Compound & Functional & Remark & Density ρ [g/cm³] \\
\hline
amorphous Al44Ta38Ni18 oxide & ML-r2SCAN+rVV10 & a learned potential made the glass & 5.90 \\
amorphous W41Lu38Fe21 oxide & ML-r2SCAN+rVV10 & a learned potential made the glass & 7.02 \\
amorphous GeTeSe (atomic ratio Ge:Te:Se = 17:10:73) & ML-r2SCAN+rVV10 & a learned potential made the glass & 4.37 \\
amorphous Nb–Si–O–N (24 at.% Nb, 10.8 at.% Si, 32.6 at.% O and 32.6 at.% N) & ML-r2SCAN+rVV10 & a learned potential made the glass & 4.53 \\
amorphous GaGeSi (atomic ratio Ga:Ge:Si = 6:53:41) & ML-r2SCAN+rVV10 & a learned potential made the glass & 4.60 \\
amorphous Ta–Ba–O (24.8 at.% Ta, 6.6 at.% Ba and 68.6 at.% O) & ML-r2SCAN+rVV10 & a learned potential made the glass & 7.22 \\
amorphous Zr–Hf–O–N (32.3 at.% Zr, 8.1 at.% Hf, 17.3 at.% O and 42.3 at.% N) & ML-r2SCAN+rVV10 & a learned potential made the glass & 6.49 \\
amorphous Hf65Al24Si6Zr5 oxynitride with 50% N & ML-r2SCAN+rVV10 & a learned potential made the glass & 8.16 \\
amorphous P–Al–Ti–O (25.1 at.% P, 2.7 at.% Al, 1.8 at.% Ti and 70.4 at.% O) & ML-r2SCAN+rVV10 & a learned potential made the glass & 2.60 \\
amorphous MoTiZr (atomic ratio Mo:Ti:Zr = 78:19:3) & ML-r²SCAN & a learned potential made the glass & 8.82 \\
amorphous Si82Fe18 oxynitride with 45% N & ML-r2SCAN+rVV10 & a learned potential made the glass & 3.03 \\
amorphous W59Si41 oxynitride with 30% N & ML-r2SCAN+rVV10 & a learned potential made the glass & 5.79 \\
amorphous Ta–Si–Nb–O (22.1 at.% Ta, 3.8 at.% Si, 3.2 at.% Nb and 70.9 at.% O) & ML-r2SCAN+rVV10 & a learned potential made the glass & 6.42 \\
amorphous Y–Si–Zr–O (19.8 at.% Y, 12.1 at.% Si, 4.8 at.% Zr and 63.4 at.% O) & ML-r2SCAN+rVV10 & a learned potential made the glass & 4.43 \\
amorphous Fe72Ti28 oxide & ML-r2SCAN+rVV10 & a learned potential made the glass & 4.77 \\
amorphous TiTaP (atomic ratio Ti:Ta:P = 64:18:18) & ML-r²SCAN & a learned potential made the glass & 6.97 \\
amorphous NbGeTeS (atomic ratio Nb:Ge:Te:S = 13:3:46:38) & ML-r2SCAN+rVV10 & a learned potential made the glass & 4.54 \\
amorphous Si–Al–B–Ti–O (22.1 at.% Si, 7 at.% Al, 3.2 at.% B, 2.8 at.% Ti and 65 at.% O) & ML-r2SCAN+rVV10 & a learned potential made the glass & 2.38 \\
amorphous Hf–Si–O–N (22.7 at.% Hf, 12.8 at.% Si, 51.6 at.% O and 12.9 at.% N) & ML-r2SCAN+rVV10 & a learned potential made the glass & 7.17 \\
amorphous Si66Y25B9 oxide & ML-r2SCAN+rVV10 & a learned potential made the glass & 3.04 \\
amorphous Al–B–Ti–Si–O (21.2 at.% Al, 9.6 at.% B, 3.8 at.% Ti, 3.8 at.% Si and 61.5 at.% O) & ML-r2SCAN+rVV10 & a learned potential made the glass & 2.84 \\
amorphous Si–P–B–O (25.9 at.% Si, 4 at.% P, 3.3 at.% B and 66.8 at.% O) & ML-r2SCAN+rVV10 & a learned potential made the glass & 2.21 \\
amorphous Te–Si–O (23.3 at.% Te, 10 at.% Si and 66.7 at.% O) & ML-r2SCAN+rVV10 & a learned potential made the glass & 4.76 \\
amorphous Al–Hf–Si–O–N (21.6 at.% Al, 14 at.% Hf, 4.4 at.% Si, 42 at.% O and 18 at.% N) & ML-r2SCAN+rVV10 & a learned potential made the glass & 5.86 \\